Learned estimates of DFT results for materials that may not exist

formula & space group & system & theory & remark & result \\
\hline
Eu5SiMo9Rh2 & C2/c & - & ML-DFT-r2SCAN & - & predicted band gap 0.00 eV \\
YMnNiGe2 & P4/nmm & - & ML-DFT-PBEsol & - & predicted band gap 0.00 eV \\
Al23ScLa3N27 & P2/m & - & ML-DFT-r2SCAN & - & predicted band gap 2.49 eV \\
IrNiFeV & Pmmm & - & ML-DFT-r2SCAN & - & plasma frequency 4.43 eV \\
Sn2Mg2K3Cs & Pm & - & ML-DFT-r2SCAN & - & mean lattice thermal conductivity with one isotope of each element at 300 K by the Boltzmann equation in r2SCAN 0.60 W/(m K) \\
La2Zr3O9 & P-1 & - & ML-DFT-r2SCAN & - & static dielectric constant 23.9 \\
AlInAs2(001) [zincblende (100)] contacted by LaBi(100) & - & - & ML-r²SCAN+rVV10 with HSE06 band edges & this method failed a lab check & electron barrier 0.88 eV \\
amorphous Ga54Mo46 oxide & - & - & ML-r²SCAN+rVV10 & a learned potential made the glass & density 4.80 g/cm³ \\
MgLa3N3 & P4/mmm & neutral point defect V_N, N-rich & ML-DFT-r2SCAN & - & formation energy 3.04 eV \\
melt-quenched amorphous Lu0.44La0.3Al0.26O1.5 & - & - & ML-r²SCAN+rVV10 & a learned potential made the glass & density 6.90 g/cm³ \\
Ti5K4O12 & P-3 & - & ML-DFT-r2SCAN & - & shear modulus 46.7 GPa \\
melt-quenched amorphous Ge44Se34Si17Te5 & - & - & ML-DFT-r2SCAN & a learned potential made the glass & static dielectric constant 16.3 \\
Co4V15LaGe13B3 & P1 & - & ML-DFT-r2SCAN & - & bulk modulus 157 GPa \\
Al2Pd4Mg & I4/mmm & - & ML-DFT-r2SCAN & - & phonon-limited resistivity at 300 K 7.3 μΩ cm \\
GaBiTeO6 & P312 & point defect Mg_Ga & ML-r²SCAN with HSE06 band edges & further charges may be stable & transition level above valence band (0/-1) 0.19 eV \\
CsSnP & P63mc & P on Sn's site & ML-r²SCAN+rVV10 with HSE06 band edges & further charges may be stable & transition level above valence band (+1/0) 0.78 eV \\
AuZr & Cmcm & - & ML-DFT-r2SCAN & - & phonon-limited resistivity at 300 K 40.7 μΩ cm \\
amorphous Al30As20Sb20Se30 & - & - & ML-r²SCAN+rVV10 & a learned potential made the glass & density 4.57 g/cm³ \\
Ga3Sr2Au4Zn2 & P-3m1 & - & ML-DFT-r2SCAN & - & plasma frequency 5.32 eV \\
melt-quenched amorphous Se49Te24Si20In7 & - & - & ML-DFT-r2SCAN & a learned potential made the glass & static dielectric constant 10.4 \\
ZnZrTeO6 & P42nm & at 300 K & ML-r²SCAN+U & - & isotopically pure lattice thermal conductivity 5.8 W/(m K) \\
BeHg3S4 & I-42m & at 300 K & ML-DFT-r2SCAN & - & isotopically pure lattice thermal conductivity 0.61 W/(m K) \\
Co3Fe/ZrO2 interface & - & - & ML-DFT-r2SCAN & a learned potential made the glass; this method failed a lab check & effective work function 4.35 eV \\
Sr5Al20Si6Ag4Pt15 & Imm2 & - & ML-DFT-PBEsol & - & phonon-limited resistivity at 300 K 28.8 μΩ cm \\